formula & space group & functional & Debye temperature from the mean phonon frequency [K] \\
\hline
La2ZrO5 & Pnma & ML-DFT-r2SCAN & 562 \\
tetragonal V$_{6}$Al$_{4}$Ca$_{3}$B & P4/mbm & ML-DFT-r2SCAN & 441 \\